Estimated by a model fitted to DFT

surrogate r2SCAN+rVV10 run on Ca(111) on top of Si2N2O(110) (remark: this method failed its lab check) finished: interfacial work of separation = 2.44 J/m2
surrogate r2SCAN+rVV10 run on Ag(111) on SiC(110) (zinc blende structure) (remark: this method failed its lab check) finished: interfacial work of separation = 1.94 J/m2
surrogate r2SCAN+rVV10 run on R-3m CaUO4(01-12) on Fm-3m MgS(100) finished: interfacial work of separation = 0.6 J/m2
surrogate r2SCAN+rVV10 run on film of LaTe(100) on Ag2O(110) (remark: this method failed a lab check: work of separation) finished: interfacial work of separation = 3.18 J/m2
surrogate r2SCAN+rVV10 run on film of TiSi2(010) [Fddd] on TmAu(110) finished: interfacial work of separation = 2.52 J/m2
surrogate r2SCAN+rVV10 run on film of Ti3AlC2(0001) on Pd7Se4(110) finished: interfacial work of separation = 4.36 J/m2
surrogate r2SCAN+rVV10 run on film of Cr2AlC(0001) on RbTmO2(10-14) (remark: this method failed a lab check: work of separation) finished: interfacial work of separation = 1.44 J/m2
surrogate r2SCAN+rVV10 run on film of BaNbO3(111) on hexagonal La(0001) finished: interfacial work of separation = 2.15 J/m2
surrogate r2SCAN+rVV10 run on film of TiRe(111) on Bi2Te3(0001) (remark: this method failed a lab check: work of separation) finished: interfacial work of separation = 2.63 J/m2
surrogate r2SCAN+rVV10 run on Pnnm OsSb2(110) on P21/m HfSe3(001) finished: interfacial work of separation = 0.43 J/m2
surrogate r2SCAN+rVV10 run on film of ZnSe(110) on SnF4(001) finished: interfacial work of separation = 0.19 J/m2
surrogate r2SCAN+rVV10 run on Pm-3m LaMg(111) on C2/c Ta2O5(100) (remark: this method failed a lab check: work of separation) finished: interfacial work of separation = 1.81 J/m2